Estimated by a model fitted to DFT

compound & theory & remark & work of separation W_sep [J m-2] \\
\hline
TbMg(110)/NaF(100) junction & estimated r²SCAN+rVV10 & this method failed a lab check: work of separation & 0.45 \\
Fm-3m Pb(111) on Cmcm CaSO4(100) & estimated r²SCAN+rVV10 & this method failed a lab check: work of separation & 0.31 \\
ScPt(111)/CaCl₂(110) junction & estimated r²SCAN+rVV10 & this method failed a lab check: work of separation & 0.6 \\
Pm-3m Pd3Sn(100) on P63/mmc Dy(10-10) & estimated r²SCAN+rVV10 & - & 3.92 \\
Mo₃Al₂C(100)/NbAs₂(20-1) junction & estimated r²SCAN+rVV10 & - & 2.73 \\
CrO₂(100)/Si(100) junction & estimated r²SCAN+rVV10 & this method failed a lab check: work of separation & 2.92 \\
MgTi₂O₅(001)/Mg₂Sn(110) junction & estimated r²SCAN+rVV10 & - & 1.36 \\
Pt₆Si₅(001)/BaZnOS(110) junction & estimated r²SCAN+rVV10 & this method failed a lab check: work of separation & 1.94 \\
Mg₃Sb₂(01-11)/TiO₂(101) (P4₂/mnm) junction & estimated r²SCAN+rVV10 & - & 0.46 \\
Ti₅Si₄(001)/AgI(100) junction & estimated r²SCAN+rVV10 & this method failed a lab check: work of separation & 1.63 \\
Pt₃Ge₂(100)/WC(11-20) junction & estimated r²SCAN+rVV10 & - & 3.81 \\
MoSi₂(110)/BaMg₂P₂(0001) junction & estimated r²SCAN+rVV10 & this method failed a lab check: work of separation & 1.66 \\
Ta₂GaC(0001)/Hf₃Ge₂(111) junction & estimated r²SCAN+rVV10 & - & 4.13 \\
Au(111)/Sm₂O₂Te(101) junction & estimated r²SCAN+rVV10 & this method failed a lab check: work of separation & 1.03 \\
BaPdS₂(110)/BiCuS₂(001) junction & estimated r²SCAN+rVV10 & - & 0.54 \\
LaCd(110)/V₃Si(110) junction & estimated r²SCAN+rVV10 & - & 2.77 \\